Learned estimates of DFT results for possibly hypothetical materials (not simulated directly):

When NaSrP (P6̄2m, no. 189) is calculated with ML-r2SCAN+rVV10 and r2SCAN, the largest effective e31 of a substrate-clamped film is 0.137 C/m2.